Machine-learning estimates, not calculations

wurtzite gallium(III) nitride, Sc_Ga–W_Ga by ML-HSE06 -> binding energy (positive if they attract) (Sc_Ga(0) + W_Ga(+1) → Sc_Ga–W_Ga(+1)) 0.17 eV
4H-silicon carbide [P63mc, hexagonal], In_C–P_Si by surrogate HSE06 -> binding energy (positive if they attract) (between neutral defects) 2.94 eV
zinc-blende GaAs [F-43m], As on Ga's site next to Sc on Ga's site by ML-HSE06 -> binding energy (positive if they attract) (Fermi level at mid-gap) 0.05 eV
α-quartz silicon dioxide [P3221, trigonal], Y_Si–K_i by estimated HSE06 -> binding energy (positive if they attract) (Y_Si(-1) + K_i(-1) → Y_Si–K_i(-2)) -0.03 eV
monoclinic hafnium dioxide, In_Hf–V_Hf by ML-estimated HSE06 -> binding energy (positive if they attract) (In_Hf(-1) + v_Hf(-4) → In_Hf–v_Hf(-5)) -0.66 eV
anatase TiO2 [I41/amd], Br on O's site next to interstitial H by ML-HSE06 -> binding energy (positive if they attract) (between neutral defects) -0.08 eV
θ-aluminium oxide [C2/m, monoclinic], Ga_O–Mn_Al by estimated HSE06 -> binding energy (positive if they attract) (Ga_O(+3) + Mn_Al(+1) → Ga_O–Mn_Al(+4)) 1.09 eV
zincite (zinc(II) oxide), Al_Zn–N_O by ML-predicted HSE06 -> binding energy (positive if they attract) (Al_Zn(+1) + N_O(0) → Al_Zn–N_O(+1)) 0.03 eV